Crystal & Symmetry & Case & Functional & Surface energy [J m-2] \\
\hline
Ti3Zn2N & Pm & (001) surface & ML-DFT (r2SCAN) & 1.8 \\